Estimates, from a fitted model

# ML-estimated workfunction [eV]
WO4: 6.24
Na6PbCI3N: 3.70
Na1.25Ag0.75O: 3.90
La4Se3: 2.86
NMg8: 3.62
CuBiAs2Se6 (P-31c, no. 163): 5.30
SnP2CH5Br3 (Pm-3m): 4.77
TbGa6: 4.02
HoTlPt5P: 4.46
La0.56Ca0.44B6: 2.75
Mn2O: 4.04
Mg3Zr (P4/mmm, no. 123): 3.82
BaFe0.03Ni0.97Ge: 2.48
Cs2Eu2Fe12Mo: 2.67
PbICl (Pnma, no. 62): 4.84
FeBa: 2.24